Estimates for ideal, clean interfaces

With estimated r2SCAN+rVV10, we obtain for hexagonal C(0001) on a TiSi2(001) [Fddd] substrate a work of separation of 0.4 J/m². With estimated r2SCAN+rVV10, we obtain for P63/mcm Ti5Si3(0001) on P-3m1 SnSe2(0001) (remark: this method failed a lab check: work of separation) a work of separation of 3.5 J/m².